These calculated values have been blurred a little, so none is exact.

Checked the approximate DFT-HSE06 complex binding energy (energy cost of separating the pair) for Fermi level in the middle of the gap for C substituting for As paired with Se substituting for As in zinc-blende GaAs and got 0.5 eV.
Within the approximate DFT-HSE06 approximation, the complex binding energy (energy cost of separating the pair) for Fermi level in the middle of the gap for C substituting for P paired with Sn substituting for In in cubic InP (F-43m) takes the value about 0.75 eV.
Result for interstitial F next to interstitial F in monoclinic ZrO2 (P21/c) (remark: F_i can rearrange into a lower defect), approximate DFT-r2SCAN level, complex binding energy (energy cost of separating the pair) for (F_i–F_i)^{-2} formed from F_i^{-1} + F_i^{-1}: 0.0 eV.
The complex binding energy (energy cost of separating the pair) for (Sn_Ga–N_i)^{+1} formed from Sn_Ga^{+1} + N_i^{0} for Sn substituting for Ga paired with a native N interstitial in wurtzite GaN, according to approximate DFT-HSE06, is about -0.51 eV.
In the case of substitutional Sn paired with a C interstitial in diamond cubic Si (Fd-3m), the complex binding energy (energy cost of separating the pair) for Fermi level at the valence band maximum from approximate DFT-HSE06 is -0.2 eV.
For B substituting for Ga paired with Si substituting for Ga in wurtzite GaN, we find the approximate DFT-HSE06 complex binding energy (energy cost of separating the pair) for (B_Ga–Si_Ga)^{+1} formed from B_Ga^{0} + Si_Ga^{+1} to be -0.41 eV.
[approximate DFT-HSE06] The complex binding energy (energy cost of separating the pair) for (Al_Si–Bi_Si)^{0} formed from Al_Si^{-1} + Bi_Si^{+1} for substitutional Al paired with substitutional Bi in Si-I is 0.51 eV.
In approximate DFT-HSE06, the complex binding energy (energy cost of separating the pair) for Fermi level at the valence band maximum associated with Cl substituting for S paired with Cl substituting for S in tungstenite (WS2) (P6_3/mmc) (remark: Cl_S–Cl_S(+2) has its parts in two layers) is about -0.10 eV.
The approximate DFT-HSE06 data give the complex binding energy (energy cost of separating the pair) for (As_Ga–Sn_Ga)^{+2} formed from As_Ga^{+1} + Sn_Ga^{+1} for antisite As on the Ga sublattice paired with Sn substituting for Ga in zinc-blende GaAs as 0.12 eV.
Our approximate DFT-HSE06 estimate of the complex binding energy (energy cost of separating the pair) for (As_N–Mg_Ga)^{-1} formed from As_N^{0} + Mg_Ga^{-1} for As on N's site next to Mg on Ga's site in wurtzite GaN (P63mc) (remark: As_N–Mg_Ga can rearrange into a lower defect) is -0.2 eV.
The complex binding energy (energy cost of separating the pair) for (B_Ge–F_i)^{-2} formed from B_Ge^{-1} + F_i^{-1} obtained with approximate DFT-r2SCAN for substitutional B paired with a F interstitial in diamond-cubic Ge (Fd-3m) is 0.13 eV.
The approximate DFT-r2SCAN value of the complex binding energy (energy cost of separating the pair) for (Mn_Ga–S_N)^{+2} formed from Mn_Ga^{+1} + S_N^{+1} for Mn substituting for Ga paired with S substituting for N in wurtzite GaN (P6_3mc) is about -0.51 eV.
Going by approximate DFT-HSE06, the complex binding energy (energy cost of separating the pair) for Fermi level at the valence band maximum for N substituting for As paired with Te substituting for As in cubic GaAs should be 0.00 eV.
[approximate DFT-HSE06] The complex binding energy (energy cost of separating the pair) for Fermi level in the middle of the gap for Al substituting for Zr paired with La substituting for Hf in HfZrO4 (Pc, an ordered alloy) is about 0.0 eV.
Q: What is the approximate DFT-HSE06 complex binding energy (energy cost of separating the pair) for Fermi level in the middle of the gap for Ca substituting for Al paired with Ca substituting for Al in wurtzite AlN? A: -0.49 eV.
